Estimates for ideal, clean interfaces

* Fm-3m GdSb(100) on Pnnm NiSb2(110): ML-predicted r2SCAN+rVV10 work of separation per unit area 1.5 J m-2
* tetragonal TiGa3(112) on tetragonal ZrO2(001): ML-predicted r2SCAN+rVV10 (remark: this method failed a lab check: work of separation) work of separation per unit area 1.5 J m-2
* Pnma PrScO3(001) on P63/mmc InGaO3(0001): ML-predicted r2SCAN+rVV10 work of separation per unit area 1.9 J m-2
* fcc Au(100) on rhombohedral B(11-20): ML-predicted r2SCAN+rVV10 (remark: this method failed a lab check: work of separation) work of separation per unit area 2.6 J m-2
* Im-3m Fe(111) on P-3m1 La2O3(0001): ML-predicted r2SCAN+rVV10 (remark: this method failed a lab check: work of separation) work of separation per unit area 2 J m-2
* Tl(0001) on Sc2Si2O7(110) (thortveitite structure): ML-predicted r2SCAN+rVV10 (remark: this method failed a lab check: a work of adhesion's change between two substrates) interface separation energy 0.4 J m-2
* cubic TiRu(111) on antifluorite Na2Te(111): ML-predicted r2SCAN+rVV10 (remark: this method failed a lab check: work of separation) work of separation per unit area 1.1 J m-2
* orthorhombic Ba3P4(110) on orthorhombic PtGeSe(100): ML-predicted r2SCAN+rVV10 work of separation per unit area 1.1 J m-2
* tetragonal PaAs2(001) on orthorhombic CaMnO3(010): ML-predicted r2SCAN+rVV10 (remark: this method failed a lab check: work of separation) work of separation per unit area 1.9 J m-2
* Pm-3m HfIr3(100) on P63/mmc Al5C3N(0001): ML-predicted r2SCAN+rVV10 (remark: this method failed a lab check: work of separation) work of separation per unit area 3.3 J m-2
* orthorhombic Sr2Ge(001) on tetragonal La2O2Te(102): ML-predicted r2SCAN+rVV10 work of separation per unit area 0.7 J m-2
* Fm-3m Ag(100) on P6/mmm NbB2(10-11): ML-predicted r2SCAN+rVV10 work of separation per unit area 2.2 J m-2
* bcc Li(100) on hexagonal TaSi2(0001): ML-predicted r2SCAN+rVV10 work of separation per unit area 2 J m-2
* orthorhombic Pt2Ge3(201) on trigonal MgBr2(0001): ML-predicted r2SCAN+rVV10 (remark: this method failed a lab check: work of separation) work of separation per unit area 0.3 J m-2
* In(101) on LaOBr(001) (matlockite structure): ML-predicted r2SCAN+rVV10 (remark: this method failed a lab check: a work of adhesion's change between two substrates) interface separation energy 0.3 J m-2
* Pbam PbZrO3(001) on Cmme Pb2OClF(010): ML-predicted r2SCAN+rVV10 work of separation per unit area 0.6 J m-2
* monoclinic TaSb2(001) on orthorhombic Sr2SnS4(010): ML-predicted r2SCAN+rVV10 (remark: this method failed a lab check: work of separation) work of separation per unit area 1.5 J m-2
* Im-3m Mo(100) on Fm-3m Au(100): ML-predicted r2SCAN+rVV10 work of separation per unit area 3.7 J m-2
* Rh(001)/Ti-terminated CaTiO3(010) (orthorhombic perovskite type): ML-predicted r2SCAN+rVV10 (remark: this method failed a lab check: a work of adhesion's change between two substrates) interface separation energy 1.9 J m-2
* cubic V3Sb(100) on cubic V3Ge(111): ML-predicted r2SCAN+rVV10 work of separation per unit area 4.5 J m-2
* tetragonal Ta2Se(001) on trigonal MgBr2(0001): ML-predicted r2SCAN+rVV10 (remark: this method failed a lab check: work of separation) work of separation per unit area 0.3 J m-2
* orthorhombic NiGe(001) on hexagonal Re(0001): ML-predicted r2SCAN+rVV10 work of separation per unit area 3.4 J m-2
* hexagonal MoC(10-10) on tetragonal LaOF(100): ML-predicted r2SCAN+rVV10 (remark: this method failed a lab check: work of separation) work of separation per unit area 0.8 J m-2
* hexagonal Ti(10-10) on cubic Fe(110): ML-predicted r2SCAN+rVV10 work of separation per unit area 5.3 J m-2